Estimates from a network trained on simulations for materials that may not exist:

Within ML-r²SCAN with HSE06 band edges, a ScCo/4H-SiC(0001) Schottky contact (remark: this method failed a lab check) is found to have a Schottky barrier to the valence band of 1.9 eV. a LaIr5/ZnO(000-1) Schottky contact was studied in ML-r²SCAN with HSE06 band edges (remark: this method failed a lab check), where its Schottky barrier to the valence band equals 2.5 eV. a Sc5Sn3/N-terminated diamond(110) Schottky contact was studied in ML-r²SCAN with HSE06 band edges (remark: this method failed a lab check), where its Schottky barrier to the valence band equals 2.7 eV. a NiSb/6H-SiC(000-1) Schottky contact was studied in ML-r²SCAN with HSE06 band edges (remark: this method failed a lab check), where its Schottky barrier to the valence band equals 1.7 eV. HfPd3 on AlP(001) was studied in ML-r²SCAN with HSE06 band edges (remark: this method failed a lab check), where its Schottky barrier to the valence band equals 1.5 eV. Within ML-r²SCAN with HSE06 band edges, a TiCu/3C-SiC(001) Schottky contact (remark: this method failed a lab check) is found to have a Schottky barrier to the valence band of 2.0 eV. an Er5Si3/Si(110) Schottky contact, with B segregated at the interface was studied in ML-r²SCAN with HSE06 band edges (remark: this method failed a lab check; 4f levels left out), where its Schottky barrier to the valence band equals 0.7 eV. Within ML-r²SCAN with HSE06 band edges, a PdSn4/SiGe(001) Schottky contact (remark: this method failed a lab check) is found to have a Schottky barrier to the valence band of 0.3 eV. Within ML-r²SCAN with HSE06 band edges, an YSe/Si(110) Schottky contact, with Zn segregated at the interface (remark: this method failed a lab check) is found to have a Schottky barrier to the valence band of 0.5 eV. a PdAs2/Ge(001) Schottky contact was studied in ML-r²SCAN with HSE06 band edges (remark: this method failed a lab check), where its Schottky barrier to the valence band equals 0.0 eV. Within ML-r²SCAN with HSE06 band edges, a PdBi2/Ge(110) Schottky contact (remark: this method failed a lab check) is found to have a Schottky barrier to the valence band of 0.0 eV. Within ML-r²SCAN with HSE06 band edges, an AuGa/H-terminated diamond(001) Schottky contact (remark: this method failed a lab check) is found to have a Schottky barrier to the valence band of 0.3 eV. a Ni2Ga3/CdTe(001) Schottky contact was studied in ML-r²SCAN with HSE06 band edges (remark: this method failed a lab check), where its Schottky barrier to the valence band equals 0.9 eV. FeAs on GaN(10-10) was studied in ML-r²SCAN with HSE06 band edges (remark: this method failed a lab check), where its Schottky barrier to the valence band equals 2.2 eV. a BeCu/CdZnTe2(001) Schottky contact was studied in ML-r²SCAN with HSE06 band edges (remark: this method failed a lab check), where its Schottky barrier to the valence band equals 0.8 eV. Within ML-r²SCAN with HSE06 band edges, a CoSb/Si(111) Schottky contact (remark: this method failed a lab check) is found to have a Schottky barrier to the valence band of 0.6 eV. Within ML-r²SCAN with HSE06 band edges, a BaSi/β-Ga2O3(100) Schottky contact (remark: this method failed a lab check) is found to have a Schottky barrier to the valence band of 4.2 eV. an AuCu3/4H-SiC(000-1) Schottky contact was studied in ML-r²SCAN with HSE06 band edges (remark: this method failed a lab check), where its Schottky barrier to the valence band equals 1.7 eV. TiAl3 on Si(001), with segregated Te was studied in ML-r²SCAN with HSE06 band edges (remark: this method failed a lab check), where its Schottky barrier to the valence band equals 0.8 eV. a ScCu2Ga/Si(111) Schottky contact was studied in ML-r²SCAN with HSE06 band edges (remark: this method failed a lab check), where its Schottky barrier to the valence band equals 0.9 eV. Within ML-r²SCAN with HSE06 band edges, a BaSi/AlGaN2(0001) Schottky contact (remark: this method failed a lab check) is found to have a Schottky barrier to the valence band of 3.5 eV. Within ML-r²SCAN with HSE06 band edges, a RhPb/ZnSe(001) Schottky contact (remark: this method failed a lab check) is found to have a Schottky barrier to the valence band of 1.1 eV. W on 6H-SiC(000-1) was studied in ML-r²SCAN with HSE06 band edges (remark: this method failed a lab check), where its Schottky barrier to the valence band equals 1.8 eV. Within ML-r²SCAN with HSE06 band edges, RhO2 on Ga2AsSb(110) (remark: this method failed a lab check) is found to have a Schottky barrier to the valence band of 0.0 eV.